Estimates for ideal, clean interfaces

formula	method	remark	interfacial work of separation [J/m^2]
tetragonal Mo5Ge3(110)/hexagonal Hf5Ge3(10-10)	ML-estimated r2SCAN+rVV10	-	3.9
Al3Sc(111) on lithium metasilicate-type Li2SiO3(100)	ML-estimated r2SCAN+rVV10	this method failed a lab check: a work of adhesion's change between two substrates	0.67
cubic HfO2(110)/orthorhombic V2MoO8(010)	ML-estimated r2SCAN+rVV10	-	1.8
Pt(111) on YTaO4(010) (M′-fergusonite structure)	ML-estimated r2SCAN+rVV10	this method failed a lab check: a work of adhesion's change between two substrates	0.87
CuAu(101) on rock salt-type NaF(110)	ML-estimated r2SCAN+rVV10	this method failed a lab check: a work of adhesion's change between two substrates	0.6
cubic V3Si(100)/antifluorite Ir2P(111)	ML-estimated r2SCAN+rVV10	-	4.76
Ru(0001) on Si-ended 312 MAX-type Ti3SiC2(0001)	ML-estimated r2SCAN+rVV10	this method has passed no lab check, and failed one on pairs that react	5.06
orthorhombic LaRh(001)/tetragonal Ba4As2O(101)	ML-estimated r2SCAN+rVV10	this method failed a lab check: work of separation	1.05